Learned estimates of DFT results for real and hypothetical materials (not first-principles results)

According to an ML model of the study of adsorption in HSE06 (starting from r2SCAN+rVV10's structures), Zr₅N₇ (101̄) (C2/m, monoclinic) has a HSE06 adsorption energy of CO of -1.34 eV.

According to ML-r2SCAN+rVV10, GeSiH3 (P-3) has a formation enthalpy of 0.06 eV/atom.

According to ML-r2SCAN+U, Tl₃Bi₅O₁₂ (I4̄3m, cubic) has a G of 28.5 GPa.

According to ML-r2SCAN+U, LaCu₂O₂ (112) (I4₁/amd, tetragonal) has an IP of 4.24 eV.

At the ML-DFT (r2SCAN) level, SrAlSbO5 (C2/c) (remark: without LO-TO splitting) shows a highest optical phonon frequency at Γ of 858 cm⁻¹.

According to ML-r2SCAN+rVV10 with HSE06 band edges, a lithium atom occupying a gallium lattice site (Li_Ga) in AgCuInGaTe₄ (I4̄, tetragonal) (in the growth that favours it most) (remark: further charges may be stable) has a formation energy with the Fermi level at midgap of 0.62 eV.

At the ML-r2SCAN with HSE06 band edges level, Li on Sr's site in LiSr2AgO4 (P4/mmm) (in the growth that favours it most) (remark: further charges may be stable) shows a formation energy with the Fermi level at midgap of 1.78 eV.

At the ML-DFT (r2SCAN) level, Ca₃SnO₄ (Pmn2₁, orthorhombic) shows an effective mass (holes) of 0.93 m_e.